* (11-20) CdAl4As4Te surface (R3m): ML-r2SCAN+rVV10 IP 5.40 eV
* (011) Mg12Zr2Bi2Rh7 surface (Immm): ML-r²SCAN vacuum work function 3.70 eV